Estimated by a model fitted to DFT

wurtzite GaN (P63mc), Be_i-F_i pair by estimated HSE06 => binding energy (positive if they attract) (between neutral defects) 4.14 eV